# ML estimates for known or invented materials

## F11 O1 V3 (010) [Pc], from the bulk band edges
ML-HSE06 results
IP: 10.03 eV

## Bi3 La19 S29 Sr5 (110) [Cmc21], from the bulk band edges
ML-r²SCAN+rVV10 results
IP: 4.13 eV

## Rb2DyBiO4 [P2/c], (010) surface, from the bulk band edges
ML-r2SCAN results
remark: 4f levels left out
IP: 3.16 eV

## Gd1 O19 Ta7 (0001) [P-6c2], from the bulk band edges
ML-r2SCAN results
IP: 8.80 eV